Machine-learning estimates, not calculations

Within ML-HSE06, sulfur interstitial migration in rhombohedral TaLiO₃ (2+ charge state) is found to have a migration barrier of 1.42 eV.
Within ML-HSE06, the iron-nickel pair (Feᵢ–Niᵢ) in ceria (CeO₂) (remark: shallow levels aren't counted) is found to have a (+6/+5) transition level above the valence band of 0.6 eV.
Within surrogate HSE06, the copper-nitrogen pair (Cu_Zn–Nᵢ) in wurtzite ZnO (remark: shallow levels aren't counted) is found to have a (0/-1) acceptor level above the valence band of 1.92 eV.
The lithium-yttrium pair (Li_Zn–Y_Ga) in monoclinic indium gallium zinc oxide (InGaZnO₄) (P2/m, no. 10) (alloy in an ordered configuration) was studied in estimated HSE06 (remark: shallow levels aren't counted), where its (0/-1) acceptor level above the valence band equals 0.69 eV.
Within ML-HSE06, the indium-scandium pair (In_Zr–Sc_Hf) in monoclinic ordered Hf₀.₅Zr₀.₅O₂ (Pc, no. 7) (alloy in an ordered configuration) is found to have a binding energy E_b (In_Zr⁰ + Sc_Hf⁰ -> (In_Zr-Sc_Hf)⁰, positive means attraction) of 0.8 eV.
The lutetium-nitrogen pair (Lu_Hf–Nᵢ) in monoclinic HfO₂ was studied in ML-estimated HSE06, where its binding energy E_b (Lu_Hf⁻¹ + Nᵢ⁺¹ -> (Lu_Hf-Nᵢ)⁰, positive means attraction) equals 0.55 eV.
The rhenium-tungsten pair (Re_In–W_In) in bixbyite In₂O₃ (Ia3̄, no. 206) was studied in surrogate HSE06, where its binding energy E_b (Fermi level at the host's own trapped hole's level, positive means attraction) equals -3.86 eV.
Within ML-predicted HSE06, the sulfur-vacancy pair (S_N–V_Ga) in wurtzite GaN (P6₃mc, no. 186) is found to have a binding energy E_b (S_N⁺¹ + V_Ga⁻² -> (S_N-V_Ga)⁻¹, positive means attraction) of 2.58 eV.
Within ML-estimated HSE06, Ca on Zr's site next to Sr on Zr's site in ZrSiO4 (I41/amd) is found to have a binding energy E_b (E_F = E_v + E_g/2, positive means attraction) of -1.19 eV.
Antimony interstitial migration in θ-Al₂O₃ (3+ charge state) was studied in estimated HSE06, where its migration barrier equals 1.35 eV.
Within ML-predicted HSE06, In on C's site next to Si on C's site in 4H-SiC (P63mc) is found to have a binding energy E_b (In_C⁺¹ + Si_C⁰ -> (In_C-Si_C)⁺¹, positive means attraction) of 0.75 eV.
Within estimated r²SCAN, Cl migration by the interstitial mechanism in Y2O3 (Ia-3) (bixbyite, charge +3) is found to have a migration barrier of 2.1 eV.
The carbon-cadmium pair (C_N–Cd_Si) in sinoite (Si₂N₂O) was studied in ML-HSE06, where its binding energy E_b (p-type limit, E_F = E_v, positive means attraction) equals 2.37 eV.
Niobium interstitial migration in hexagonal La₂O₃ (2+ charge state) was studied in estimated r²SCAN, where its migration barrier equals 1.74 eV.
Within estimated HSE06, the lithium-selenium pair (Li_Ga–Se_O) in beta-Ga₂O₃ is found to have a binding energy E_b (Li_Ga⁺¹ + Se_O⁺³ -> (Li_Ga-Se_O)⁺⁴, positive means attraction) of 5.52 eV.
Within ML-estimated HSE06, bromine interstitial migration in bixbyite Sc₂O₃ (3+ charge state) is found to have a migration barrier of 2.04 eV.
C on Zr's site next to Ca on Zr's site in monoclinic ZrO2 (P21/c) was studied in ML-HSE06 (remark: shallow levels aren't counted), where its (-2/-4) transition level above the valence band equals 4.58 eV.
Within ML-HSE06, the fluorine-lithium pair (F_Ge–Liᵢ) in diamond-cubic Ge (Fd3̄m, no. 227) is found to have a binding energy E_b (F_Ge⁰ + Liᵢ⁺¹ -> (F_Ge-Liᵢ)⁺¹, positive means attraction) of 0.82 eV.
Within ML-r²SCAN, boron interstitial migration in zinc blende CdTe (1- charge state) is found to have a migration barrier of 0.76 eV.
The barium-nitrogen pair (Ba_C–N_C) in diamond (C) was studied in ML-estimated HSE06, where its binding energy E_b (Ba_C⁻² + N_C⁺¹ -> (Ba_C-N_C)⁻¹, positive means attraction) equals 5.23 eV.
Vacancy-mediated indium diffusion on the silicon sublattice in fluorite-type NiSi₂ was studied in estimated r²SCAN, where its migration barrier equals 1.97 eV.
Within ML-HSE06, Li on Mo's site next to Y on Mo's site in 2H-MoS2 (P63/mmc) is found to have a binding energy E_b (Li_Mo⁻¹ + Y_Mo⁻² -> (Li_Mo-Y_Mo)⁻³, positive means attraction) of 0.45 eV.
Within ML-HSE06, Ag on Ga's site next to Cd on Ga's site in zinc-blende GaP (F-43m) is found to have a binding energy E_b (Ag_Ga⁰ + Cd_Ga⁻¹ -> (Ag_Ga-Cd_Ga)⁻¹, positive means attraction) of 0.15 eV.
Lanthanum interstitial migration in zinc blende AlAs (3+ charge state) was studied in surrogate r²SCAN, where its migration barrier equals 1.64 eV.
A fluorine interstitial paired with a vanadium interstitial in diamond cubic Si was studied in ML-HSE06 (remark: shallow levels aren't counted), where its (+1/0) donor level above the valence band equals 0.67 eV.
Within estimated HSE06, substitutional phosphorus on the germanium site paired with a vanadium interstitial in hexagonal GeO₂ (remark: shallow levels aren't counted) is found to have a (+2/+1) double donor level above the valence band of 3.42 eV.
The niobium-vacancy pair (Nb_Zn–V_Zn) in zinc blende ZnSe (F4̄3m, no. 216) was studied in estimated HSE06 (remark: shallow levels aren't counted), where its (+1/-1) transition level below the conduction band equals 2.08 eV.
The antimony-antimony pair (Sb_Zn–Sb_Zn) in zinc blende ZnS (F4̄3m, no. 216) was studied in ML-HSE06, where its binding energy E_b (Sb_Zn⁺¹ + Sb_Zn⁺¹ -> (Sb_Zn-Sb_Zn)⁺², positive means attraction) equals -0.24 eV.
Vacancy-mediated ruthenium diffusion on the nitrogen sublattice in WC-type TaN was studied in ML-predicted r²SCAN, where its migration barrier equals 4.98 eV.
Within surrogate r²SCAN, Mn migration by the interstitial mechanism in TiO2 (P42/mnm) (rutile, charge 0) is found to have a migration barrier of 0.81 eV.
The lithium-phosphorus pair (Li_La–P_O) in rhombohedral perovskite AlLaO₃ was studied in ML-estimated HSE06, where its binding energy E_b (p-type limit, E_F = E_v, positive means attraction) equals 2.42 eV.
Sn migration by the vacancy mechanism in Nb (Im-3m) (bcc, on Nb's site, paired with a vacancy of Nb) was studied in ML-estimated r²SCAN, where its migration barrier equals 1.06 eV.